Estimates for ideal, clean interfaces

Formula & Method & Remark & Work of separation [J/m²] \\
\hline
Nb$_5$Ge$_3$(211)/InBi(001) junction & ML-r2SCAN+rVV10 & - & 1.96 \\
Fm-3m InTe(100) on Pm-3m Ca3BiN(100) & ML-r2SCAN+rVV10 & this method failed a lab check: work of separation & 1 \\
R-3m KHoS2(10-14) on F-43m ZnSe(110) & ML-r2SCAN+rVV10 & - & 0.57 \\
P63/mmc Tb(10-11) on P213 CoSi(111) & ML-r2SCAN+rVV10 & - & 3.85 \\
film of Be(0001) on Mo$_2$C(101) & ML-r2SCAN+rVV10 & this method has passed no lab check, and failed one on pairs that react & 3.6 \\
HfSi$_2$(010)/SrWO$_4$(112) junction & ML-r2SCAN+rVV10 & this method failed a lab check: work of separation & 1.58 \\
NbIr$_3$(100)/Bi(0001) junction & ML-r2SCAN+rVV10 & - & 2.76 \\
I4/mmm Ba3In2O6(001) on I41/amd TbPO4(110) & ML-r2SCAN+rVV10 & - & 0.75 \\
Sr(10-11)/Al(111) junction & ML-r2SCAN+rVV10 & - & 1.41 \\
Pt$_2$Ge(10-10)/Au(111) junction & ML-r2SCAN+rVV10 & - & 2.55 \\
Pm-3m HfIr3(110) on Pnnm CaBr2(010) & ML-r2SCAN+rVV10 & this method failed a lab check: work of separation & 0.84 \\
LaZn$_5$(0001)/Cu$_2$SnTe$_3$(121) junction & ML-r2SCAN+rVV10 & - & 1.66 \\
Fm-3m HoTe(100) on F-43m ThNiSn(100) & ML-r2SCAN+rVV10 & this method failed a lab check: work of separation & 1.42 \\
Cu(110)/Sb$_2$Te$_3$(0001) junction & ML-r2SCAN+rVV10 & this method failed a lab check: work of separation & 1.29 \\
cubic ZrO$_2$(111)/K$_3$Sb(10-10) junction & ML-r2SCAN+rVV10 & - & 0.43 \\
Pm-3n Nb3Pt(111) on P63/mmc BN(0001) & ML-r2SCAN+rVV10 & this method failed a lab check: work of separation & 0.75 \\
NdTe(100)/CaSc$_2$O$_4$(001) junction & ML-r2SCAN+rVV10 & this method failed a lab check: work of separation & 0.96 \\
Zr(0001)/Ti$_2$InN(0001) junction & ML-r2SCAN+rVV10 & - & 4.01 \\
Pm-3m TiIr3(111) on R-3m NiCl2(0001) & ML-r2SCAN+rVV10 & this method failed a lab check: work of separation & 0.45 \\
Sc$_2$Si$_2$O$_7$(010)/LiO(10-10) junction & ML-r2SCAN+rVV10 & - & 1.07 \\
Tl(0001) on Sr-ended SrVO3(001) (cubic perovskite structure) & ML-r2SCAN+rVV10 & this method has passed no lab check, and failed one on pairs that react & 0.62 \\
Rh(111) on SiC(10−10) (4H structure) & ML-r2SCAN+rVV10 & this method failed its lab check & 3.79 \\
InBi(001)/YPd$_3$(111) junction & ML-r2SCAN+rVV10 & - & 1.88 \\
AlTi$_4$N$_3$(0001)/Sr$_2$B$_2$O$_5$(101) junction & ML-r2SCAN+rVV10 & this method failed a lab check: work of separation & 0.62 \\
Au(100)/SiO$_2$(101) [I-42d] junction & ML-r2SCAN+rVV10 & this method failed a lab check: work of separation & 1.73 \\
Pm-3m Ba3SnO(100) on Pnma CoB(210) & ML-r2SCAN+rVV10 & - & 2.11 \\
YP(100)/LaZn(100) junction & ML-r2SCAN+rVV10 & - & 1.37 \\
film of NiAl(110) on C54-structured TiSi$_2$(001) & ML-r2SCAN+rVV10 & this method has passed no lab check, and failed one on pairs that react & 3.17 \\
K$_3$OI(110)/Ho$_2$O$_3$(110) junction & ML-r2SCAN+rVV10 & - & 0.51 \\